Estimates, from a fitted model

Columns: ML-estimated elastic constant c33 [GPa]; ML-estimated thermal conductivity [W m⁻¹ K⁻¹]; ML-estimated shear modulus [gigapascals]; ML-estimated volume per atom [Å^3]
Dy-Ta-Sn compound DyTa₆Sn₆: 276 7.8 78 20.9
Ag-Pd compound AgPd₂: 194 90 45 15.41
aluminum scandium nitride Al₀.₃₉Sc₀.₆₁N: 357 9 140 10.55
YSr₂Ge₂N: 113 4.8 42 23.5
Ba₃Ge₂S₃O₁₀: 112 2.0 30 16.60
CaMnH4: 106 5.1 38 10.29
YNi2B2C0.9Os0.1: 273 22 78 11.01
Lu-Al-Co compound LuAlCo: 146 14 48 17.22
R3̄m P₀.₉Si₀.₁: 63 5.8 32 19.65
B₂Fe₂HoN: 339 12 110 10.52
cesium samarium fluoride CsSmF₄: 78 1.6 19 18.71
titanium arsenide Ti₃As: 230 5.1 66 16.06
Tb-Ni-Pt compound Tb₃NiPt₅: 253 10 67 18.05
P6₃/mmc S₀.₉Se₀.₁: 42.3 1.7 6.3 25.7
molybdenum carbide MoC: 818 130 240 10.25
HoNi₂B₂C₀.₉Si₀.₁: 286 22 77 10.90